Machine-learning estimates for real and hypothetical materials (not calculations).

With ML-r2SCAN, we obtain for Cs3LiTb2P2O10 in R-3m, rhombohedral (remark: 4f levels left out) an estimated electronic band gap of 5.18 eV.
With an ML model of a learned potential, we obtain for amorphous Se95Ta5 oxide a mass density ρm of 3.89 g/cm^3.